Machine-learning estimates, not calculations

ML-r2SCAN gives interstitial Mo, q = +2 in Sc2O3 in Ia-3 (bixbyite) a diffusion barrier of 1.83 eV. estimated HSE06 gives the +2 state of Ru_i in ZrO2 (monoclinic) an energy barrier for diffusion (excluding formation) of 3.61 eV.